Estimated by a model fitted to DFT

We ran surrogate HSE06 on a vacancy–lithium defect pair (v_O–Li_i) in polar orthorhombic hafnium(IV) oxide [Pca21, #29] and found that its binding energy (positive if they attract) (v_O(-2) + Li_i(-1) → v_O–Li_i(-3)) is 1.13 eV.